According to ML-r2SCAN, a neutral vacancy on the tungsten sublattice in W3ScN4 in R-3m (W-rich) has a formation energy of -0.74 eV.